Sc4MgGd3O12 in P-1 by ML-r2SCAN+U → Poisson's ratio (μ) 0.30
YNdO$_3$ in P6$_3$cm, hexagonal by ML-r²SCAN → maximum g$_{33}$ over all directions 9 mV m/N
Mg$_4$Ti$_3$In$_2$Ni$_9$ in P2$_1$/c, monoclinic by ML-r²SCAN → C$_{33}$ 197 GPa
Hf$_2$TiAuN in P4/mmm, tetragonal, neutral Hf vacancy, μ_Hf at the Hf-rich limit by ML-r²SCAN → defect formation energy without geometry optimisation 3.2 eV
AlIn$_3$Ni$_{20}$As$_3$P in I$\bar{4}$2m, tetragonal by ML-r²SCAN → ε$_2$^inter(1.5 eV) 32
Pd3Ca4Cu2 in C2/m by ML-r²SCAN → ħω_p,min 3.5 eV
ZrNiB$_2$ in Amm2, orthorhombic by ML-r²SCAN → θ$_D$ 724 K
YTaGa in P4/nmm by ML-r²SCAN → spectral reflectance R(λ) at 633 nm 52 %